Cu2Cr3TiPt8 (No. 6); ML-r²SCAN; Drude plasma frequency: 2.50 eV
PtSiSb2 (No. 60); ML-r²SCAN; Drude plasma frequency: 2.31 eV
Ti4Ir3 (P-1); ML-r²SCAN; Drude plasma frequency: 2.63 eV
CuAgPtGa (F-43m); ML-r²SCAN; Drude plasma frequency: 8.11 eV
Tb4Mg21Zr12Fe (No. 47); ML-r²SCAN; Drude plasma frequency: 1.93 eV
RhMo4N3 (R-3m); ML-r²SCAN; Drude plasma frequency: 4.15 eV
Mg2ZnGa3 (No. 63); ML-r²SCAN; Drude plasma frequency: 6.36 eV
Ni12GeB5 (No. 166); ML-r²SCAN; Drude plasma frequency: 2.95 eV
Ti3IrS6 (No. 148); ML-r²SCAN; Drude plasma frequency: 2.50 eV
Mn3AlIn2Ni3Pt3 (No. 217); ML-r²SCAN; Drude plasma frequency: 5.48 eV
TaMoCo6 (Pmm2); ML-r²SCAN; Drude plasma frequency: 2.51 eV
Gd6Zr3Re5Ru2W (No. 164); ML-r²SCAN; Drude plasma frequency: 2.73 eV